A fitted model's guesses for real and hypothetical materials (not first-principles results)

Compound; Theory; Remark; Electron barrier from the first layer into the second [eV]
InxAl1−xP (x = 0.3125)/GaAs1−xPx (x = 0.6875) interface on GaAs(110); ML-HSE06 + spin-orbit coupling; this method failed a lab check; 0.12
AlP/CdxMg1−xSe (x = 0.4375) interface on InAs0.6875P0.3125(001); ML-HSE06 + spin-orbit coupling; this method failed a lab check; 0.17
In0.25Al0.75As/Al0.875Ga0.125Sb on InP(110); ML-HSE06 + spin-orbit coupling; this method failed a lab check; 0.00
InxGa1−xAs (x = 0.875)/Al0.375Ga0.625As0.75Sb0.25 interface on InP(001); ML-HSE06 + spin-orbit coupling; this method failed a lab check; 0.79
AlxGa1−xSb (x = 0.9375)/In0.625Al0.25Ga0.125As0.6875Sb0.3125 interface on InAs(001); ML-HSE06 + spin-orbit coupling; this method failed a lab check; -0.92
Si1−xGex (x = 0.96875)/AlxGa1−xAs (x = 0.0625) interface on Al0.4375Ga0.5625As(001); ML-HSE06 + spin-orbit coupling; this method failed a lab check; 0.02
InAs/Si0.125Ge0.875 on GaAs(001); ML-HSE06 + spin-orbit coupling; this method failed a lab check; 0.57
Si0.03125Ge0.96875/Si0.96875Sn0.03125 on Si0.25Ge0.75(110); ML-HSE06 + spin-orbit coupling; this method failed a lab check; -0.42